Values estimated by a neural network for known or invented materials (not first-principles results):

With ML-DFT-PBEsol, we obtain for Hf4Co2N (space group Fd-3m) a shear modulus of 90 GPa.

With ML-DFT-r2SCAN, we obtain for the dilute limit of Sr doping in bcc elemental tantalum a heat of solution from its element of 4.22 eV.

Calculations on cubic NdB$_6$(111) covered by cubic MgAl$_2$O$_4$(110) with ML-r²SCAN+rVV10 (remark: this method failed a lab check) yield a work of separation of 1.52 J/m².

Calculations on Zn$_4$Ga$_3$Sc$_5$O$_{16}$ (space group R32, no. 155) with ML-DD-RSH-CAM with spin-orbit coupling yield a predicted band gap of 6.08 eV.

Calculations on the TiSn$_3$Ge$_4$O$_{12}$(01$\bar{1}$2) surface (space group R$\bar{3}$, no. 148) with ML-DFT-PBEsol yield an ionization potential of 5.60 eV.

Calculations on Te on O's site in VO(AsO4) (space group P4/n) (in the growth that favours it most) with ML-r²SCAN+rVV10 with HSE06 band edges (remark: further charges may be stable) yield a formation energy with Fermi level in mid gap of 2.96 eV.

With ML-DFT-r2SCAN, we obtain for YAu$_2$ (space group P6/mmm, no. 191) a plasma frequency of 5.79 eV.

With ML-DFT-r2SCAN, we obtain for the ScHf$_3$C$_4$(101) surface (space group I4/m, no. 87) a surface energy of 2.70 J/m2.

With ML-r²SCAN+rVV10, we obtain for C$_{13}$H$_{19}$ClGeN$_2$ (space group P$\bar{1}$, no. 2) a hole mass of 7.2 m_e.

Calculations on NaCaScCl$_6$ (space group P$\bar{3}$1c, no. 163) (evaluated at temperature T = 300 K) with ML-r²SCAN+rVV10 yield an isotopically pure lattice thermal conductivity of 1.12 W/(m K).

With ML-DFT-r2SCAN, we obtain for Al2BiS4 (space group P4/nnc, No. 126) (calculated at 300 K) an isotopically pure lattice thermal conductivity of 5.1 W/(m K).

Calculations on F-43m SiGe(110) on Pa-3 PtAs2(100) with ML-r²SCAN+rVV10 with HSE06 band edges yield a valence offset (film less substrate) of 0.25 eV.

Calculations on the dilute limit of Pt doping in titanium (Ti) (space group Im$\bar{3}$m, no. 229) with ML-DFT-r2SCAN yield a heat of solution from its element of -2.36 eV.

With ML-DFT-r2SCAN, we obtain for a-Si$_{0.96}$Mg$_{0.04}$O$_{1.261}$N$_{0.466}$ (remark: a learned potential made the glass) a formation energy of -2.31 eV/atom.

Calculations on Na$_3$LuF$_6$ (space group R3, no. 146) with ML-DFT-r2SCAN yield an electron effective mass of 0.56 m_e.

With ML-DFT-r2SCAN, we obtain for the point defect $\mathrm{V_{Se}}^{×}$ in Li$_3$BiSe$_3$ (space group P2$_1$3, no. 198) (in the selenium-rich limit) a formation energy of 2.26 eV.